Output of a DFT surrogate for known or invented materials (not calculations):

The (001) surface of CePo2TeAtBr2 (Pnma) (from the bulk band edges) was studied in ML-r2SCAN+rVV10, where its VBM depth below vacuum equals 5.53 eV.
NaZnB3O6 (P-1) was studied in ML-r²SCAN, where its bulk modulus equals 52 GPa.
Within ML-HSE06+SOC, In₀.₁₈₇₅Al₀.₆₂₅Ga₀.₁₈₇₅As₀.₂₅Sb₀.₇₅/InAs grown on InP(001) (remark: this method failed a lab check) is found to have a valence band offset E_v(In₀.₁₈₇₅Al₀.₆₂₅Ga₀.₁₈₇₅As₀.₂₅Sb₀.₇₅) − E_v(InAs) of 0.34 eV.
Within ML-r2SCAN+rVV10, a (10-1)-oriented surface of KAsSiS₄ (P2₁/c) (from the bulk band edges) is found to have a VBM depth below vacuum of 5.56 eV.
Within ML-r²SCAN, the (10-12) surface of CsCuAsO4 (P63mc) is found to have a VBM depth below vacuum of 5.61 eV.
Within ML-r2SCAN+rVV10, C9H14ClNO4 (P-1) is found to have an estimated band gap of 3.46 eV.
Within ML-r2SCAN+rVV10, monolayer antimonene on NiAl(110) is found to have a W_ad (unrelaxed) of 1.08 J/m2.
In₂K₂SbAs (P4/nmm) was studied in ML-r2SCAN+rVV10, where its modulus of rigidity (G) equals 13.3 GPa.
A neutral antimony-site vacancy in Cs₃SbO (P-4m2) (Sb-rich growth conditions) was studied in ML-r²SCAN, where its formation energy equals 1.76 eV.
amorphous Sn56Ga25Cu19 oxide was studied in ML-r²SCAN (remark: a learned potential made the glass), where its static relative permittivity ε_r equals 14.1.
Within ML-r2SCAN+rVV10, GeSi₂Te₅ (P-3m1) is found to have an E_f of -0.01 eV atom⁻¹.
Ni₂B on CdTe(001) was studied in ML-r²SCAN, where its γ_int equals 1.42 J/m2.
Within ML-r²SCAN, a-Si₀.₈₇Y₀.₁₃O₁.₅₈₁N₀.₂₃₆ (remark: a learned potential made the glass) is found to have a formation energy per atom of -2.72 eV atom⁻¹.
Within an ML model of a dielectric-dependent hybrid+SOC, NaNb₀.₅Ta₀.₅O₃/Ba₀.₅Pb₀.₅Hf₀.₂₅Ti₀.₇₅O₃ grown on BaTiO₃(001) (remark: this method failed a lab check) is found to have a conduction band offset E_c(Ba₀.₅Pb₀.₅Hf₀.₂₅Ti₀.₇₅O₃) − E_c(NaTa₀.₅Nb₀.₅O₃) of -0.14 eV.
Within ML-r2SCAN+U, CoNa₂O₃ (C2/m) (300 K) is found to have a lattice thermal conductivity κ_l in the absence of isotopic disorder of 12.6 W/mK.
NbPtSi on BP(001) was studied in ML-r2SCAN with HSE06 band edges (remark: this method failed a lab check), where its electron Schottky barrier equals 1.26 eV.